| Compound | Theory | Remark | Result |
|---|---|---|---|
| Pm-3m SrTiO3(110) on R3m GeTe(11-20) | ML-r2SCAN+rVV10 with HSE06 band edges | - | valence offset (film less substrate) -3.13 eV |
| I41md NbP(001) on Im-3m Mo(100) | ML-r2SCAN+rVV10 | this method failed a lab check | work of separation 4.91 J/m² |